a two-layer GeNiTe2 slab was studied in ML-r2SCAN+rVV10 (remark: this method failed a lab check), where its work of separation equals 0.41 J/m².
a two-layer Mn2CrCl2 slab was studied in ML-r2SCAN+rVV10 (remark: this method failed a lab check), where its work of separation equals 0.26 J/m².
Within ML-r2SCAN+rVV10, a two-layer ScTe2 slab (remark: this method failed a lab check) is found to have a work of separation of 0.35 J/m².
Within ML-r2SCAN+rVV10, a two-layer CrOBr2 slab (remark: this method failed a lab check) is found to have a work of separation of 0.26 J/m².
a two-layer HgSrAsBr slab was studied in ML-r2SCAN+rVV10 (remark: this method failed a lab check), where its work of separation equals 0.32 J/m².
Within ML-r2SCAN+rVV10, a two-layer Sn2FeCl10 slab (remark: this method failed a lab check) is found to have a work of separation of 0.20 J/m².
Within ML-r2SCAN+rVV10, a two-layer NbCoTe4 slab (remark: this method failed a lab check) is found to have a work of separation of 0.36 J/m².
a two-layer PdCl2 slab was studied in ML-r2SCAN+rVV10 (remark: this method failed a lab check), where its work of separation equals 0.26 J/m².